Properties predicted by machine learning for materials that may not exist (not calculations):

Rh<sub>2</sub>NiMo [#59] by ML-r2SCAN => shear modulus 109 GPa
RhVZr [#74], (103)-oriented surface by ML-r2SCAN => E<sub>vac</sub> − E<sub>F</sub> 3.9 eV
Sr<sub>5</sub>GeTe<sub>6</sub> [#12], Sr self-interstitial (Sr<sub>i</sub>) by ML-r²SCAN+rVV10 with HSE06 band edges (remark: further charges may be stable) => (+1/0) defect level above the top of the valence band 2.1 eV
P-3m1 ZrS2(0001) on Pnma YF3(010) by ML-r²SCAN+rVV10 (remark: this method failed a lab check) => interfacial work of separation 0.3 J m⁻²